ML estimates for materials that may not exist (not calculations):

ML-r2SCAN predicts that Na2HfPb3Br3F9 [P212121, #19] has a hole mass of 2.7 m_e. ML-r²SCAN+U gives Sr4FeNbO8 [Cmmm] a hole mass of 4 m_e. ML-r²SCAN+U gives FePbSbO6 [C2/m] a hole mass of 2.4 m_e. ML-r²SCAN+U gives CsKRbCo2F7 [Imm2, #44] a hole mass of 25 m_e. ML-r²SCAN+rVV10 gives Ca3PbTe4 [Pmmm, #47] a hole mass of 0.4 m_e. ML-r²SCAN+rVV10 predicts that RbAgH2Cl4 [I222, #23] has a hole mass of 4 m_e. ML-r²SCAN+U predicts that Ce2O2IBr [P4mm, #99] has a hole mass of 20 m_e. ML-r2SCAN predicts that Ca2BiTa3O11 [C2] has a hole mass of 3.1 m_e. ML-r²SCAN+rVV10 gives CsNbCl6 [C2/c, #15] a hole mass of 7 m_e. ML-r²SCAN+U gives Sr2InWO6 [P1, #1] a hole mass of 6 m_e. ML-r²SCAN+U+rVV10 gives Y7Mn8SiTe8O48 [P1] a hole mass of 11 m_e. ML-r2SCAN gives AgLaCu2F8 [I422, #97] a hole mass of 24 m_e.